Within ML-r²SCAN+U, Y2Mo3O12 (yttrium molybdate) (Pba2) is found to have a shear modulus G of 28.5 GPa.

Nb5Cu2Pd2Pb5 (Cmmm) was studied in ML-r²SCAN+U, where its shear modulus G equals 26.9 GPa.

Within ML-r²SCAN, CaFe3Si4Rh5O (P-6m2) is found to have a shear modulus G of 80 GPa.

In4(C4H10S)F12·H2O (P1) was studied in ML-r²SCAN, where its shear modulus G equals 19.6 GPa.

Within ML-r²SCAN, Li2Ca2AsP (P-4m2) is found to have a shear modulus G of 34.3 GPa.

Hf8SnSi2 (P4/mmm) was studied in ML-r²SCAN, where its shear modulus G equals 59 GPa.

Within ML-r²SCAN, Al2Co6Ni3Pd4 (R-3m) is found to have a shear modulus G of 71 GPa.

Within ML-GGA-PBEsol, RaSr4MoN4 (P4/nbm) is found to have a shear modulus G of 16.2 GPa.

Within ML-r²SCAN, InAg2BS4 (Pmn2_1) is found to have a shear modulus G of 20.4 GPa.

Within ML-r²SCAN+U, Si5(HSbO4)2(SbO4)2·4H2O (C2/c) is found to have a shear modulus G of 17.8 GPa.

Within ML-r²SCAN, Cu5As2 (R-3m) is found to have a shear modulus G of 20.2 GPa.

Within ML-r²SCAN+rVV10, YHgIO6 (P312) is found to have a shear modulus G of 38.1 GPa.

Within ML-r²SCAN+rVV10, Ac8GeSb3Te4 (R-3m) is found to have a shear modulus G of 30.0 GPa.

Within ML-r²SCAN+U, Sr2Co(OH)6 (P2_1/c) is found to have a shear modulus G of 29.5 GPa.

Within ML-r²SCAN, HfZr5Ta4 (C2/m) is found to have a shear modulus G of 39.8 GPa.

Within ML-r²SCAN, Zn2TiMoN4 (P6_3mc) is found to have a shear modulus G of 101 GPa.